# ML estimates

Task: estimate the ML-r2SCAN+rVV10 with HSE06 band edges result for R-3 Mo3Te4(01-12) on R-3m B6P(10-11) (remark: this method failed a lab check).
Answer: Schottky barrier Φn 1.44 eV

Q: What does an ML model of a dielectric-dependent hybrid + SOC give for BaTiO3/SrSn0.75Hf0.25O3, strained to SrTiO3 (001) (remark: this method failed a lab check)?
A: The conduction band lineup (SrHf0.25Sn0.75O3 measured from BaTiO3) is 1.48 eV.

Q: What does an ML model of a learned potential give for non-crystalline Si0.56La0.36Ti0.08O0.987N0.555?
A: The density ρ is 4.36 g/cm3.

Q: What does ML-r2SCAN+rVV10 give for amorphous Si63Al28Ti9 oxide (remark: a learned potential made the glass)?
A: The tensile modulus is 76 GPa.

Q: What does ML-r2SCAN+rVV10 give for Pm-3n V3Ge(100) on Fm-3m Li2Se(111) (remark: this method failed a lab check)?
A: The ideal work of separation (W_sep) is 0.99 J/m^2.

Task: estimate the ML-r2SCAN result for Cu4 Mg5 Pd1 (P4/mmm).
Answer: plasma energy 7.68 eV

Q: What does ML-HSE06 + SOC give for In0.0625Al0.625Ga0.3125As/Zn0.25Cd0.375Mg0.375S, strained to InP (001) (remark: this method failed a lab check)?
A: The conduction band lineup (Zn0.25Cd0.375Mg0.375S measured from In0.0625Al0.625Ga0.3125As) is -0.31 eV.

Task: estimate the ML-HSE06 + SOC result for CdSe/Mg0.6875Zn0.3125Te, strained to MgS0.3125Te0.6875 (001) (remark: this method failed a lab check).
Answer: valence band lineup (CdSe measured from Zn0.3125Mg0.6875Te) -0.32 eV

Task: estimate the ML-r2SCAN+U+rVV10 result for Ir3 Mn1 O6 (P2/c).
Answer: estimated energy band gap 0.00 eV

Q: What does ML-r2SCAN give for the neutral point defect Vac_Tm in Au3 Be26 Er2 Tm6 (Pnma) (in the thulium-rich limit)?
A: The ΔEf is 3.35 eV.

Q: What does ML-HSE06 give for interstitial O in AlNbMoO7 (C2/m) (remark: further charges may be stable)?
A: The (0/-) defect level above the top of the valence band is 2.49 eV.

Task: estimate the ML model of the study of adsorption in HSE06 (starting from r2SCAN's structures) result for the (0001) facet of Ca5 Hg6 O33 Ti11 (R-3).
Answer: E_ads of OH (HSE06) 2.19 eV